Surrogate-model predictions

We ran ML-estimated r2SCAN+rVV10 on a cubic YSe(100)/cubic CsPbBr$_3$(100) junction (remark: this method failed a lab check: work of separation) and found that its work per unit area to separate the interface into two free surfaces is 0.82 J/m^2.

When a tetragonal InBi(001)/cubic ZrRu(100) junction is calculated with ML-estimated r2SCAN+rVV10, the work per unit area to separate the interface into two free surfaces is 2.95 J/m^2.

When a fcc Th(111)/hexagonal MgTe(10$\bar{1}$0) junction is calculated with ML-estimated r2SCAN+rVV10 (remark: this method failed a lab check: work of separation), the work per unit area to separate the interface into two free surfaces is 1.04 J/m^2.

When a B2 PrMg(100)/cubic SrMg(100) junction is calculated with ML-estimated r2SCAN+rVV10, the work per unit area to separate the interface into two free surfaces is 1.33 J/m^2.

We ran ML-estimated r2SCAN+rVV10 on Pnma NiGe(011) on P-6m2 WC(10-11) and found that its work per unit area to separate the interface into two free surfaces is 3.1 J/m^2.

We ran ML-estimated r2SCAN+rVV10 on a hexagonal Zr(10$\bar{1}$1)/hexagonal Mg(0001) junction and found that its work per unit area to separate the interface into two free surfaces is 2.11 J/m^2.

When TiAl(101)/OsO$_2$(101) (rutile structure) is calculated with ML-estimated r2SCAN+rVV10 (remark: this method has passed no lab check, and failed one on pairs that react), the reversible work per unit area to separate the interface into two free surfaces is 4.78 J/m^2.

When a cubic InP(100)/orthorhombic Sr$_3$Sn$_2$O$_7$(100) junction is calculated with ML-estimated r2SCAN+rVV10, the work per unit area to separate the interface into two free surfaces is 1.03 J/m^2.